Rough figures, taken from calculations and perturbed at random

We ran approximate hybrid DFT (HSE06) on a gallium–gallium defect pair (Ga_Si–Ga_Si) in Si (silicon) and found that its complex binding energy (Ga_Si⁻ + Ga_Si⁻ + 2 h⁺ → (Ga_Si–Ga_Si)⁰, positive = bound) is 0.97 eV.